Machine-learning estimates, not calculations

Calculations on a trigonal GaPO$_{4}$(10$\bar{1}$2)/trigonal GaAsO$_{4}$(01$\bar{1}$2) junction with ML-predicted r2SCAN+rVV10 yield a work per unit area to separate the interface into two free surfaces of 1.68 J/m^2.
Calculations on a rhombohedral NaInS$_{2}$(10$\bar{1}$1)/hexagonal WSe$_{2}$(0001) junction with ML-predicted r2SCAN+rVV10 yield a work per unit area to separate the interface into two free surfaces of 0.28 J/m^2.
With ML-predicted r2SCAN+rVV10, we obtain for an Y(0001) coating on BaF$_{2}$(111) (remark: this method failed a lab check: a work of adhesion's change between two substrates) a reversible work per unit area to separate the interface into two free surfaces of 0.85 J/m^2.
With ML-predicted r2SCAN+rVV10, we obtain for a trigonal Ta$_{2}$C(0001)/body-centered cubic Ta(110) junction a work per unit area to separate the interface into two free surfaces of 5.83 J/m^2.
Calculations on a tetragonal ZrSiSe(001)/vacancy-ordered double perovskite Cs$_{2}$ZrCl$_{6}$(100) junction with ML-predicted r2SCAN+rVV10 (remark: this method failed a lab check: work of separation) yield a work per unit area to separate the interface into two free surfaces of 0.17 J/m^2.
Calculations on R3c BiFeO3(11-20) on P63/mmc WSe2(0001) with ML-predicted r2SCAN+rVV10 yield a work per unit area to separate the interface into two free surfaces of 0.4 J/m^2.
Calculations on C2/c Cu6Sn5(100) on Pm-3m RuAl(110) with ML-predicted r2SCAN+rVV10 yield a work per unit area to separate the interface into two free surfaces of 2.93 J/m^2.
With ML-predicted r2SCAN+rVV10, we obtain for a tetragonal MnO$_{2}$(100)/rhombohedral Cs$_{2}$O(0001) junction a work per unit area to separate the interface into two free surfaces of 0.73 J/m^2.
With ML-predicted r2SCAN+rVV10, we obtain for Pm-3m YPd3(110) on Pm-3m SrZrO3(100) (remark: this method failed a lab check: work of separation) a work per unit area to separate the interface into two free surfaces of 1.8 J/m^2.
Calculations on P6/mmm CoSn(10-10) on I-42d MgGeP2(110) with ML-predicted r2SCAN+rVV10 (remark: this method failed a lab check: work of separation) yield a work per unit area to separate the interface into two free surfaces of 2.09 J/m^2.
Calculations on a RuAl(110) coating on CaO(001) with ML-predicted r2SCAN+rVV10 (remark: this method failed a lab check: a work of adhesion's change between two substrates) yield a reversible work per unit area to separate the interface into two free surfaces of 1.06 J/m^2.
With ML-predicted r2SCAN+rVV10, we obtain for a hexagonal Re(10$\bar{1}$1)/anticotunnite Cs$_{2}$S(101) junction (remark: this method failed a lab check: work of separation) a work per unit area to separate the interface into two free surfaces of 0.71 J/m^2.
Calculations on a face-centered cubic Pd(100)/cubic VH$_{2}$(110) junction with ML-predicted r2SCAN+rVV10 yield a work per unit area to separate the interface into two free surfaces of 3.6 J/m^2.
Calculations on a cubic PbSe(100)/hexagonal BN(0001) junction with ML-predicted r2SCAN+rVV10 yield a work per unit area to separate the interface into two free surfaces of 0.34 J/m^2.
With ML-predicted r2SCAN+rVV10, we obtain for a rhombohedral PdCoO$_{2}$(0001)/monoclinic TiO(001) junction a work per unit area to separate the interface into two free surfaces of 4.53 J/m^2.
With ML-predicted r2SCAN+rVV10, we obtain for a tetragonal GeO$_{2}$(100)/orthorhombic GaO$_{2}$H(100) junction a work per unit area to separate the interface into two free surfaces of 2.02 J/m^2.
Calculations on P63/mmc Ti3Al(0001) on Fm-3m AcH2(111) with ML-predicted r2SCAN+rVV10 yield a work per unit area to separate the interface into two free surfaces of 2.22 J/m^2.
With ML-predicted r2SCAN+rVV10, we obtain for Cmcm Zr3AlN(021) on Fm-3m MgO(100) (remark: this method failed a lab check: work of separation) a work per unit area to separate the interface into two free surfaces of 1.21 J/m^2.
Calculations on a B2 SmRh(111)/tetragonal Sn(110) junction with ML-predicted r2SCAN+rVV10 yield a work per unit area to separate the interface into two free surfaces of 2.78 J/m^2.
Calculations on a 3C-Ag(110)/hexagonal InGaO$_{3}$(0001) junction with ML-predicted r2SCAN+rVV10 (remark: this method failed a lab check: work of separation) yield a work per unit area to separate the interface into two free surfaces of 0.91 J/m^2.
Calculations on a L12 NbRh$_{3}$(100)/TiSi$_{2}$(111) [Fddd] junction with ML-predicted r2SCAN+rVV10 yield a work per unit area to separate the interface into two free surfaces of 4.71 J/m^2.
Calculations on P63/mmc CuS(0001) on P-3m1 Sc2C(01-11) with ML-predicted r2SCAN+rVV10 yield a work per unit area to separate the interface into two free surfaces of 3.44 J/m^2.
With ML-predicted r2SCAN+rVV10, we obtain for a rhombohedral Bi(01$\bar{1}$2)/orthorhombic BaBr$_{2}$(101) junction (remark: this method failed a lab check: work of separation) a work per unit area to separate the interface into two free surfaces of 0.27 J/m^2.
Calculations on a Cu(001) coating on ReB$_{2}$(10$\bar{1}$0) with ML-predicted r2SCAN+rVV10 (remark: this method has passed no lab check, and failed one on pairs that react) yield a reversible work per unit area to separate the interface into two free surfaces of 3.96 J/m^2.
Calculations on a film of Pm3̄m LaPb₃(110) on R3̄m LiCoO₂(0001) with ML-predicted r2SCAN+rVV10 (remark: this method failed a lab check: work of separation) yield a work per unit area to separate the interface into two free surfaces of 1.24 J/m^2.
With ML-predicted r2SCAN+rVV10, we obtain for a monoclinic Pt$_{6}$Si$_{5}$(001)/hexagonal NiAs(10$\bar{1}$0) junction a work per unit area to separate the interface into two free surfaces of 1.88 J/m^2.
Calculations on a tetragonal MnF$_{2}$(100)/rhombohedral Fe$_{2}$O$_{3}$(01$\bar{1}$2) junction with ML-predicted r2SCAN+rVV10 yield a work per unit area to separate the interface into two free surfaces of 1.15 J/m^2.
With ML-predicted r2SCAN+rVV10, we obtain for a body-centered cubic K(110)/C49 ZrSi$_{2}$(021) junction a work per unit area to separate the interface into two free surfaces of 1 J/m^2.
With ML-predicted r2SCAN+rVV10, we obtain for an orthorhombic Ir$_{2}$Si(010)/cubic Cu$_{3}$Au(110) junction a work per unit area to separate the interface into two free surfaces of 3.56 J/m^2.
Calculations on a CrB-type TaB(111)/cubic TiRu(110) junction with ML-predicted r2SCAN+rVV10 yield a work per unit area to separate the interface into two free surfaces of 4.72 J/m^2.
Calculations on a calcium ferrite-type SrIn$_{2}$O$_{4}$(001)/tetragonal Bi$_{2}$O$_{2}$Te(101) junction with ML-predicted r2SCAN+rVV10 yield a work per unit area to separate the interface into two free surfaces of 0.76 J/m^2.
Calculations on P63/mmc Ti3AlC2(0001) on Pmn21 WTe2(001) with ML-predicted r2SCAN+rVV10 yield a work per unit area to separate the interface into two free surfaces of 2.07 J/m^2.